PdGaF₆ (No. 2), (001) surface
functional: ML-r2SCAN
IP: 8.65 eV

MgZrAs2Se6 (R3), V on Zr's site
functional: ML-HSE06
remark: further charges may be stable
charge-state transition level (0/-) referenced to the VBM: 0.22 eV

hexagonal MoSe₂ (0001) grown on hexagonal WC (10-10)
functional: ML-r2SCAN+rVV10
remark: this method failed a lab check
separation work: 0.48 J m⁻²

Hf₂B₂O₇ (No. 62), Hᵢ center
functional: an ML model of the study of a defect (r2SCAN, against HSE06's band edges, with one trapped carrier's self-interaction removed)
remark: further charges may be stable
defect formation energy at mid-gap under the most favorable growth conditions: 1.22 eV

cubic ZrRu (100) grown on hexagonal Hf (0001)
functional: ML-r2SCAN+rVV10
remark: this method failed a lab check
separation work: 4.90 J m⁻²

Ca₂TaTe₄ (No. 71), (121) surface
functional: an ML model of the study of adsorption in HSE06+D4 (starting from r2SCAN+rVV10's structures)
ΔE_ads of Cl (HSE06-D4): -1.41 eV

GaSb/In₀.₁₈₇₅Al₀.₈₁₂₅As₀.₅₆₂₅Sb₀.₄₃₇₅ (substrate: GaAs(001))
functional: ML-HSE06 + spin-orbit coupling
remark: this method failed a lab check
Ec(In₀.₁₈₇₅Al₀.₈₁₂₅As₀.₅₆₂₅Sb₀.₄₃₇₅) - Ec(GaSb): -0.14 eV

Mg₃Al₂O₆ (No. 146)
functional: ML-PBE0
static dielectric constant κ: 7.0

MgNi₄S₅ (No. 194), (21-30) surface
functional: ML-r2SCAN+rVV10
IP: 5.38 eV

amorphous SiO2/HfO2 with an oxide layer of 50% Mg and 50% Tm, at 3.6×10¹⁴ cations/cm²
functional: ML-r2SCAN
remark: a learned potential made the glass; this method failed a lab check; the HfO2 is largely crystalline
threshold voltage shift ΔVth: -0.286 V

BiLaSe2 (P21/m), (100) surface
functional: ML-r2SCAN+rVV10
vacuum work function: 4.28 eV

a-Al₀.₆₁Si₀.₃₅Ti₀.₀₄Ox
functional: ML-HSE06
remark: a learned potential made the glass
predicted band gap Eg including band-tail states: 4.71 eV